Within ML-HSE06, BiNbO4 (space group C2/c) is found to have an estimated band gap of 3.8 eV.